Machine-learning estimates, not calculations

Within ML-HSE06, Pd on the Si site beside Pd replacing a Si atom in diamond cubic Si (Fd-3m) (remark: shallow levels aren't counted) is found to have a -1/-2 level, VBM-referenced of 1.06 eV.

Within ML-HSE06, the Ba_C-Cl_C pair in diamond (remark: shallow levels aren't counted) is found to have an energy of the +2/+1 transition above the valence band top of 1.81 eV.

Within surrogate HSE06, substitutional F on the N sublattice next to substitutional W on the B sublattice in bulk hexagonal BN is found to have a binding energy of the complex formed via F_N(+1) + W_B(+1) → F_N–W_B(+2) of 1.4 eV.

Within ML-predicted HSE06, Ca on Zr's site next to interstitial H in HfZrO4 (Pc) (an ordered alloy) (remark: shallow levels aren't counted) is found to have a -1/-3 level below the conduction band minimum of 1.35 eV.

A complex of a potassium interstitial and an oxygen interstitial in monoclinic Ga2O3 was studied in estimated HSE06, where its binding energy at E_F = mid-gap equals 0.34 eV.

The Ti_Mo-Mo_i complex in 2H-MoS2 was studied in ML-HSE06, where its binding energy for E_F pinned at the conduction band's bottom equals 1.5 eV.

The first-neighbour pair formed by substitutional Co on the C site and Mg substituting for Si in 4H-SiC was studied in ML-HSE06, where its neutral binding energy equals 3.11 eV.

Within surrogate HSE06, C on the N site paired with a C_Si substitution in β-Si3N4 is found to have a binding energy (positive if they attract) (between neutral defects) of 1.45 eV.

Sn replacing a Si atom paired with a missing O atom in α-quartz SiO2 was studied in ML-HSE06, where its energy released by the reaction Sn_Si(0) + v_O(+2) → Sn_Si–v_O(+2) equals 1.24 eV.

Within estimated r2SCAN, In on interstitial sites in the +3 charge state in LiTaO3 (R3c) (rhombohedral) is found to have an energy barrier for diffusion (excluding formation) of 2.37 eV.

Within ML-estimated HSE06, substitutional W on the Hf site as a nearest neighbour of Hf at an interstitial site in monoclinic HfO2 (remark: shallow levels aren't counted) is found to have a +2/+1 level relative to the VBM of 4.1 eV.

Within estimated HSE06, a scandium atom occupying a gallium site next to a zinc atom occupying a gallium site in zinc-blende GaAs (F-43m) is found to have an association energy for Sc_Ga(0) + Zn_Ga(-1) → Sc_Ga–Zn_Ga(-1) of 0.01 eV.

Within estimated HSE06, F on S's site next to Fe on Zn's site in zinc-blende ZnS (remark: shallow levels aren't counted) is found to have a transition level above valence band (+2/+1) of 0.01 eV.

Ge on Ga's site next to interstitial Cu in wurtzite GaN (P63mc) was studied in ML-HSE06 (remark: shallow levels aren't counted), where its thermodynamic charge transition level (+2/0) from the valence band equals 2.55 eV.

A complex of lanthanum on the gallium site and tungsten at a zinc site in InGaZnO4 (P2/m) (an ordered alloy) was studied in estimated HSE06, where its binding energy for La_Ga(0) + W_Zn(+3) → La_Ga–W_Zn(+3) equals 0.09 eV.

Within surrogate HSE06, Sr on Sn's site next to interstitial Cr in rutile SnO2 (remark: shallow levels aren't counted) is found to have an energy of the +1/0 transition above the valence band top of 2.35 eV.

Within surrogate r2SCAN, the Re interstitial, q = +2 in CdTe (F-43m) (zinc-blende) is found to have a diffusion barrier of 0.97 eV.

Interstitial Zn beside an Al atom occupying a Zn site in wurtzite ZnO (P63mc) was studied in ML-estimated HSE06, where its binding energy (positive if they attract) (Al_Zn(+1) + Zn_i(+2) + 2 e⁻ → Al_Zn–Zn_i(+1)) equals -0.68 eV.

Within ML-estimated HSE06, substitutional Be on the Zr sublattice paired with the Zr vacancy in monoclinic ZrO2 (P21/c) is found to have an equilibrium binding energy at the conduction band's bottom of -0.7 eV.

Within ML-estimated HSE06, B on Ti's site next to C on O's site in rutile TiO2 (P42/mnm) (remark: shallow levels aren't counted) is found to have a transition level above valence band (+5/+3) of 1.95 eV.

Within ML-estimated HSE06, As on N's site next to Ge on Al's site in wurtzite AlN is found to have a binding energy (positive if they attract) (between neutral defects) of 0.91 eV.

Within ML-predicted HSE06, a single Nb atom replacing Ce directly beside the O monovacancy in fluorite CeO2 (remark: shallow levels aren't counted) is found to have a +2/+1 level relative to the VBM of 2.78 eV.

Within estimated HSE06, substitutional Mg on the Sn site directly beside one Co atom in an interstitial position in litharge-type SnO is found to have a complex binding energy with E_F at mid-gap of 1.28 eV.

P substituting for Si beside Bi replacing a Si atom in zinc-blende SiGe (an ordered alloy) was studied in ML-estimated HSE06, where its binding energy in the neutral charge state equals 0.51 eV.